Estimates, from a fitted model

For each compound: ML-estimated nanoindentation hardness [gigapascals]; ML-estimated compression modulus [GPa]; ML-estimated formation enthalpy [eV/atom]; ML-estimated atomic volume [Å³]; ML-estimated characteristic Debye temperature [kelvins]
Co3Mn5Ge5 = 6.5, 125, -0.21, 13.3, 391
Cu2SnAs2S6 = 1.55, 35.1, -0.32, 21, 252
Fe5Lu3O12 = 11.8, 163, -2.56, 11.6, 487
AgTmEuSe3 = 1.71, 52, -1.69, 25, 203
Ti0.51Al0.49N = 24.5, 257, -1.66, 9.3, 933
SrPrAgS3 = 2.25, 56, -1.84, 24, 263
Fe2In4O = 4.26, 94, -0.38, 17.8, 249
Mn2SiB2 = 11.9, 178, -0.39, 9.4, 685